# Estimates from a network trained on simulations for real and hypothetical materials (not first-principles results)

We ran ML-r²SCAN+rVV10 on Ta0.44Si0.33Mg0.23O1.99 glass (remark: a learned potential made the glass) and found that its mass density is 5.30 g/cm³.
We ran ML-r²SCAN+rVV10 on Si0.74Hf0.14Al0.12O1.94 glass (remark: a learned potential made the glass) and found that its mass density is 3.11 g/cm³.